Formula, Space group, System, Method, Remark, Result
amorphous Sn6As7Ge11Se76, -, -, ML-r2SCAN+rVV10, a learned potential made the glass, tensile modulus 14 GPa
amorphous Zr53Ti41Nb6 oxide, -, -, ML-r2SCAN+rVV10, a learned potential made the glass, volumetric mass density 4.9 g/cm3
KZnInAs2, Pnma, -, ML-HSE06+D3, -, predicted band gap 0.7 eV
tetragonal Cu2LiSe4Ta, P-42m, -, ML-HSE, -, electronic dielectric constant 4.9
I4/mmm CaO2 (001) deposited on F-43m ZnTe (110), -, -, ML-r2SCAN+rVV10, this method failed a lab check, work of interfacial separation 0.3 J/m^2
rhombohedral GdS2Tl, R-3m, sulfur monovacancy (V_S), ML-DD-RSH-CAM, further charges may be stable, ε(+1/0) − Ev 1.5 eV
La2GeAl2, C2/m, -, ML-r²SCAN, -, free-carrier plasma frequency 2.2 eV
"P6/mmm YSi2(10-10) on F-43m GaAs(100), fit 2", -, -, ML-r2SCAN+rVV10, this method failed a lab check, work of interfacial separation 1.6 J/m^2
F-43m BeSe(110) on R-3 CaSnF6(01-12), -, -, ML-r2SCAN+rVV10 with HSE06 band edges, -, Ev(film) - Ev(substrate) 5.7 eV
Cr3Ga, P4/mmm, (211) surface, ML-r²SCAN, -, workfunction 4.2 eV
rock-salt cadmium oxide, -, "(111) slab, from the bulk band edges", ML-HSE, -, E_vac − E_VBM 6.3 eV
"In0.3125Ga0.6875As0.375Sb0.625/InAs0.125P0.875 interface, coherently strained to (001)-oriented InSb", -, -, ML-HSE06 + SOC, this method failed a lab check, Ev(first layer) - Ev(second layer) 0.5 eV